Estimated by a model fitted to DFT

ML-predicted r2SCAN+rVV10 run on CoSi2 (111)/Sm2O2S (0001) (remark: this method failed a lab check: work of separation) finished: work of separation = 2.06 J/m^2